Estimated by a model fitted to DFT

Crystal & Method & Remark & Interfacial work of separation [J m-2] \\
\hline
bcc K(100) on a cubic BaF2(111) substrate & ML-estimated r²SCAN+rVV10 & this method failed a lab check: work of separation & 0.23 \\
C2/c Li3TaO4(001) on Pm-3m BaSnO3(110) & ML-estimated r²SCAN+rVV10 & - & 1.3 \\
monoclinic NbSb2(10-1) on a hexagonal ZrNi3(0001) substrate & ML-estimated r²SCAN+rVV10 & - & 2.37 \\
Fm-3m PbSe(100) on P42/m PdS(001) & ML-estimated r²SCAN+rVV10 & - & 0.85 \\
cubic Si(110) on a cubic KMgF3(100) substrate & ML-estimated r²SCAN+rVV10 & - & 0.31 \\
tetragonal Ta2Si(101) on a monoclinic BiVO4(11-1) substrate & ML-estimated r²SCAN+rVV10 & this method failed a lab check: work of separation & 2.06 \\
Ibam Na3AgO2(011) on P41212 TeO2(101) & ML-estimated r²SCAN+rVV10 & - & 1.08 \\
tetragonal W2B(001) on a WC-type ZrTe(11-20) substrate & ML-estimated r²SCAN+rVV10 & - & 2.78 \\
interface between K(110) and YB2(10−11) & ML-estimated r²SCAN+rVV10 & this method has passed no lab check, and failed one on pairs that react & 0.77 \\
cubic LaSb(100) on an orthorhombic ZrPtGe(001) substrate & ML-estimated r²SCAN+rVV10 & - & 1.85 \\
tetragonal Si3Ge(112) [diamond structure (110)] on a cubic CdF2(110) substrate & ML-estimated r²SCAN+rVV10 & - & 2.04 \\
cubic HfN(100) on a cubic InP(110) substrate & ML-estimated r²SCAN+rVV10 & this method failed a lab check: work of separation & 1.35 \\